Values estimated by a neural network for possibly hypothetical materials (not calculations).

Formula, Symmetry, System, Functional, Remark, Result
Cd₄TeSeS₂, I4̄2m, In_Cd, ML-hybrid DFT (HSE06), further charges may be stable, transition level ε(+1/0) measured from the VBM 1.6 eV
"glassy nickel-germanium-silicon-antimony-selenium (28 at.% Ni, 19 at.% Ge, 22 at.% Si, 3 at.% Sb and 28 at.% Se)", -, -, ML-r2SCAN+D3, a learned potential made the glass, formation energy per atom -0.5 eV per atom
Gd₃SbO₇, C222₁, "(110) surface, from the bulk band edges", ML-hybrid DFT (HSE06), -, ionization potential (IP) 7.0 eV
Pd₃CuU, I4mm, -, ML-DFT (r2SCAN), -, electrical resistivity at 300 K 26 μΩ·cm
PtRuMn₄, F4̄3m, -, ML-DFT (r2SCAN), -, estimated bandgap 0.0 eV
AgCu₂Al₂Nb₃Sr₂, I4/mmm, -, ML-r2SCAN+rVV10, -, estimated bandgap 0.0 eV
Bi(0001) contact to 1L-ZrNCl, -, -, ML-r2SCAN+rVV10 with HSE06 band edges, this method failed a lab check, φBn 0.2 eV
glassy Sn₁₈.₃Al₁₄.₂Zn₄.₉O₆₂.₇, -, -, ML-r2SCAN+rVV10, a learned potential made the glass, Young's modulus 140 GPa
monolayer GeSe on CoSi2(111), -, -, ML-r2SCAN+rVV10, -, unrelaxed work of adhesion 1.2 J/m2
layered lithium niobite, -, "(101̄0) surface, from the bulk band edges", ML-DFT (r2SCAN), -, ionization potential (IP) 3.6 eV
Cu(001) on MgF2(101) (rutile structure), -, -, ML-r2SCAN+rVV10, this method failed a lab check, ideal work of separation 0.5 J/m2
Au15Ga2, R-3, (21-31) surface, ML-DFT (r2SCAN), -, electron work function 5.0 eV